Machine-learning estimates, not calculations

{"compound": "film of CdBr₂(0001) [4H polytype] on CaMg₂N₂(0001)", "method": "ML-r2SCAN+rVV10", "work of separation [J/m²]": 0.28}
{"compound": "film of AlB₂(10-11) on hexagonal C(0001)", "method": "ML-r2SCAN+rVV10", "work of separation [J/m²]": 0.38}
{"compound": "Co(0001)/ZnF₂(110) interface", "method": "ML-r2SCAN+rVV10", "remark": "this method failed a lab check: a work of adhesion's change between two substrates", "work of separation [J/m²]": 0.73}
{"compound": "film of PrH₂(111) on RuB₂(100)", "method": "ML-r2SCAN+rVV10", "work of separation [J/m²]": 2.45}
{"compound": "film of Fe₃Al₂Si₄(010) on SrNiF₆(10-10)", "method": "ML-r2SCAN+rVV10", "remark": "this method failed a lab check: work of separation", "work of separation [J/m²]": 3.32}
{"compound": "P-3m1 SnSe2(0001) on I-42d CuAlSe2(101)", "method": "ML-r2SCAN+rVV10", "work of separation [J/m²]": 0.19}
{"compound": "P63/mmc Nb2GaC(0001) on R-3m KLaO2(0001)", "method": "ML-r2SCAN+rVV10", "remark": "this method failed a lab check: work of separation", "work of separation [J/m²]": 0.41}
{"compound": "film of BaAg₂(011) on ZrN(100)", "method": "ML-r2SCAN+rVV10", "work of separation [J/m²]": 1}
{"compound": "film of VTc(110) on TiGa₃(112)", "method": "ML-r2SCAN+rVV10", "work of separation [J/m²]": 4.32}
{"compound": "film of BaNb₄O₆(001) on Li(110)", "method": "ML-r2SCAN+rVV10", "work of separation [J/m²]": 1.78}
{"compound": "film of Mo₃Ge(110) on TaAs(001)", "method": "ML-r2SCAN+rVV10", "work of separation [J/m²]": 4.98}
{"compound": "Fm-3m Pd(100) on Fm-3m Ar(100)", "method": "ML-r2SCAN+rVV10", "remark": "this method failed a lab check: work of separation", "work of separation [J/m²]": 0.2}
{"compound": "Fm-3m Al(110) on Pnma NdRhO3(001)", "method": "ML-r2SCAN+rVV10", "remark": "this method failed a lab check: work of separation", "work of separation [J/m²]": 3.42}
{"compound": "film of Co₂FeSi(110) on RuAl(110)", "method": "ML-r2SCAN+rVV10", "work of separation [J/m²]": 4.54}
{"compound": "La(111)/4H-type SiC(10−10) interface", "method": "ML-r2SCAN+rVV10", "remark": "this method failed its lab check", "work of separation [J/m²]": 3.33}
{"compound": "film of Li(110) on ZrB₂(11-20)", "method": "ML-r2SCAN+rVV10", "work of separation [J/m²]": 2.47}